compound, method, remark, ideal work of separation (W_sep) [J m-2]
CrN (100)/cubic ZrO2 (110) junction, ML-r²SCAN+rVV10, this method failed a lab check, 1.64
R-3m Bi2GeTe4(0001) on P63/mmc SrAgP(10-10), ML-r²SCAN+rVV10, this method failed a lab check, 0.47